Neither calculated nor measured, every value below is a machine-learned model's estimate of what the named method would find. Some random noise has been added.

For the complex formed when the Cu_i defect joins a vacancy whose nearest neighbours include two Al in Ge (Fd-3m), estimated HSE06 gives the attachment energy (one extra neutral interstitial joining a neutral cluster, positive if bound) as about 2.80 eV.
The segregation energy (dopant energy at the best interface site minus that inside the semiconductor) obtained with estimated r2SCAN for Lu5Si3 on Si(001) with the Ru interstitial at the interface (remark: an idealized interface) is -2.68 eV.
For Sb occupying one Ge site at the interface that Ge(110) forms with TaSi2 (remark: an idealized interface), estimated r2SCAN gives the interface segregation energy (referenced to the dopant inside the semiconductor, negative if the best interface site attracts it) as about -1.4 eV.
The relaxed work of separation (cost per unit area of detaching the film, with the impurity on the more favourable face) obtained with estimated r2SCAN+rVV10 for Pd(001)/ζ-Fe2N-type W2C(111) with H at a coverage of 0.43 ML between film and substrate (remark: this method has passed no lab check, and failed one on pairs that react) is 3.40 J/m².
Applied to a pair of adjacent defects in α-Al2O3 comprising Ni occupying one Al site and an extra Pd atom between lattice sites, estimated HSE06 gives the association energy (energy released on pairing, with all species neutral) as 2.07 eV.
